These calculated values have been blurred a little, so none is exact.

Q: What is the approximate hybrid DFT (HSE06) binding energy of the complex (neutral pair from neutral constituents, positive if bound) for the N_i-Ti_Hf associate in m-HfO2 (remark: Ti_Hf–N_i can rearrange into a lower defect; N_i can rearrange into a lower defect)? A: 0.47 eV.
Evaluating the metastable charge-state transition level (0/1+) under the CBM for Be on Ga's site next to a vacancy of As in zinc-blende GaAs (F-43m) with approximate hybrid DFT (HSE06) gives 1.18 eV.
Method: approximate HSE06 + SOC; property: CBO (Zn0.0625Cd0.9375S relative to MgS0.4375Se0.5Te0.0625); structure: a MgS0.4375Se0.5Te0.0625/Cd0.9375Zn0.0625S heterostructure, pseudomorphic on Zn0.0625Cd0.9375S(001); value: about -1.20 eV.
What does approximate DFT (r2SCAN) give for the ΔE vs. main interface site (Ga site, GaAs atomic layer 4) of substitutional Cd on the Al or Ga site at the AlAs/GaAs(001) heterointerface (1.56×10¹⁴ atoms/cm²)? about -0.06 eV.
Property: upper limit on E_mig for 3D diffusion; system: vacancy-assisted diffusion of substitutional nitrogen on oxygen sites in monoclinic ZrO2 (+1 charge state); approximate DFT (r2SCAN) value: 2.34 eV.
With exchange and correlation described by approximate DFT (r2SCAN), the migration barrier for 3D diffusion for silicon hopping between interstitial positions in zincblende GaP (neutral) is about 0.74 eV.
Applied to Be in place of Al or Ga at the interface of AlAs on GaAs(001) (0.78×10¹⁴ per cm²), approximate DFT (r2SCAN) gives the E_seg (relative to bulk AlAs) as -0.31 eV.
With the approximate r2SCAN with HSE06 band edges functional, the p-type barrier height for the interface between Ti3Pt and a-ZrO2 (remark: a learned potential made the glass; doubtful) works out to 3.98 eV.
Entry for the InAs/GaSb(001) interface: approximate hybrid DFT (HSE06) VBO (InAs relative to GaSb) = about -0.44 eV.
Result for substitutional B on the Al or Ga site at the Al0.25Ga0.75N/GaN(0001) heterointerface (2.85×10¹⁴ atoms/cm²), approximate hybrid DFT (HSE06) level, E_seg (relative to bulk GaN): -0.07 eV.
If approximate DFT (r2SCAN) is used for Mg on Si's site next to P on Si's site in beta-Si3N4 (P63/m), the resulting charge-state transition level (3-/1-) referenced to the VBM is 4.51 eV.
